crystal; functional; remark; conduction band step from InAs to In0.25Al0.75As0.4375Sb0.5625 [eV]
junction between indium arsenide and In0.25Al0.75As0.4375Sb0.5625, coherently strained to (001)-oriented InAs; ML-HSE06 + SOC; this method failed a lab check; 1.2